crystal & symmetry & theory & compression modulus [GPa] \\
\hline
Pa2S & P-3m1 & ML-r²SCAN & 120 \\
Ca3Ga2O6 & I4/mmm & ML-r²SCAN & 137 \\
Nd3DyMg4Sc12Cu4 & P-6 & ML-r²SCAN & 54 \\
Zr7FeIr2 & Pmma & ML-r²SCAN & 126 \\
LaSc4S6 & Cmcm & ML-r²SCAN & 88 \\
Y2GaAlO6 & P21/c & ML-r²SCAN & 207 \\
NiHfS3 & R-3 & ML-r²SCAN+rVV10 & 92 \\
LaAg2Al4 & Cmmm & ML-r²SCAN & 84 \\
Rh10Sn4P & R-3m & ML-r²SCAN & 193 \\
Lu3Al3Pb2N2 & R3 & ML-r²SCAN+rVV10 & 82 \\
Ga2SiS3 & Immm & ML-r²SCAN+rVV10 & 44 \\
C8H14N4O & P-1 & ML-r²SCAN+rVV10 & 14 \\
Ba2Ca3Sb2O2 & I4/mmm & ML-r²SCAN & 50 \\
ScLa2Sn & Pbam & ML-r²SCAN+rVV10 & 49 \\
BaLa2NiO5 & Immm & ML-r²SCAN+U & 122 \\
Nb21V3Ga4Ge8B28 & P1 & ML-r²SCAN & 222 \\